C₂₄H₃₂O₅ [P1] by ML-r2SCAN+U, with HSE06's ε∞ => static dielectric constant 3.63
GeO [Cmcm] by ML-HSE => predicted band gap 1.71 eV
Zn₃O₂F₄ [Pmn2₁] by ML-r2SCAN+U => predicted band gap 2.42 eV
TiMg₄O₈ [C2/m] by ML-r2SCAN+U => hole mass 3.6 m_e
Au₃Sc gate on a-ZrO₂ by ML-r²SCAN (remark: a learned potential made the glass) => unrelaxed work of separation 2.24 J/m²
glassy In₀.₄₅Zn₀.₄₃Hf₀.₁₂O₁.₃₄₅ by ML-r²SCAN (remark: a learned potential made the glass) => static dielectric constant 15.9
amorphous Mg70P12Ge18 by ML-r²SCAN (remark: a learned potential made the glass) => formation energy -0.20 eV/atom
Tc in Ru at 500 K by ML-r²SCAN => free energy of segregation to grain boundaries -0.09 eV
Sb₃Rh₅ [Pbam], Rh–Sb exchange defect, charge: 0 by ML-r²SCAN => energy to exchange two nearby atoms 2.79 eV
LaZrBO5 [C2/c] by ML-HSE => predicted band gap 5.59 eV
tantalum disilicide (0001)/iron (110) interface by ML-r2SCAN+rVV10 (remark: this method failed a lab check) => work of separation 4.77 J/m²
cubic Ni₃Ge (100)/orthorhombic LaAsTe (001) interface by ML-r2SCAN+rVV10 (remark: this method failed a lab check) => work of separation 2.52 J/m²
Ba₃Se₂S [C2/c] by ML-r2SCAN+rVV10 => bulk modulus 41.7 GPa
ZnTiP₂O₆ [P3̄m1] by ML-r²SCAN => static dielectric constant 15.7
BaCe2PdS5 [I4/mcm], Ba and S on each other's sites, charge: 0 by ML-r2SCAN+rVV10 => energy to exchange two nearby atoms 5.88 eV
RbNdBeF₆ [P2₁/m] by ML-HSE => static dielectric constant 7.5
ordered Al₁.₇₅In₀.₂₅CoSi [Pmma] by ML-LDA => predicted band gap 0.00 eV
La [P6₃/mmc], isolated Ga solute atom by ML-r²SCAN => heat of solution from its element -0.91 eV
AgCuSe2 [P42/ncm], neutral Cu vacancy, Cu-rich by ML-r²SCAN => formation energy 0.85 eV
CoPO4 [Pna21] by ML-r2SCAN+U (remark: without LO-TO splitting) => highest zone-center phonon frequency 1169 cm-1
SrCa2ZnSe4 [Cmcm] by ML-r2SCAN+rVV10 => shear modulus 26.7 GPa
CsSr3Ca3TlAs6O23 [P21/c] by ML-HSE06, on the structure from r2SCAN+U => electronic permittivity in HSE06 2.95
glassy Hf0.42Al0.39Zr0.11Si0.08Ox by ML-r2SCAN+rVV10 (remark: a learned potential made the glass) => Young's modulus 144 GPa
indium phosphide/In₀.₂₅Al₀.₃₁₂₅Ga₀.₄₃₇₅As heterojunction, (110) orientation, at the in-plane lattice constant of InP by ML-HSE06 with spin–orbit coupling (remark: this method failed a lab check) => hole barrier from the first layer into the second -0.37 eV
In₀.₀₆₂₅Al₀.₉₃₇₅As/In₀.₅₆₂₅Al₀.₂₅Ga₀.₁₈₇₅P heterojunction, (110) orientation, at the in-plane lattice constant of In₀.₉₃₇₅Ga₀.₀₆₂₅As by ML-HSE06 with spin–orbit coupling (remark: this method failed a lab check) => hole barrier from the first layer into the second 0.06 eV
Er₃NiAlS₇ [P6₃], vacancy-mediated nickel self-diffusion, ion charge: 2, path: the easiest by ML-r2SCAN on a learned potential's paths => migration barrier 1.00 eV
melt-quenched amorphous Co₀.₆₃Ir₀.₁₆B₀.₂₁ by ML-r²SCAN (remark: a learned potential made the glass) => density 10.86 g/cm³
ZrF4 [P21/c], interstitial H by ML-r2SCAN with HSE06 band edges (remark: further charges may be stable) => transition level above valence band (+1/0) 6.37 eV
Zn2Ga4Sn [C2/m] by ML-r²SCAN => plasma frequency 7.74 eV
Sc₅Ti₆MnRhN₁₀ [Cm] by ML-r²SCAN => plasma frequency 2.40 eV
Li2MnUSe4 [P2/m] by ML-HSE => predicted band gap 1.52 eV
amorphous Zr73Sr20La7 oxide by ML-r2SCAN+rVV10 (remark: a learned potential made the glass) => formation energy -3.62 eV/atom